ZrGaSi3 (Cmmm) / ML-r²SCAN / plasma energy ħω_p 4.10 eV
BiNiGa2O6 (C2/c) / ML-r²SCAN / hole mass 5.5 m_e
Al5BiP4 (I-4), temperature: 300 / ML-r2SCAN+rVV10 / lattice contribution to the thermal conductivity at 300 K (directional average, single isotope per element, r2SCAN + BTE) 24.6 W/m-K
Ti5Si3 (P63/mcm), (0001) surface / ML-r²SCAN / work function φ 3.22 eV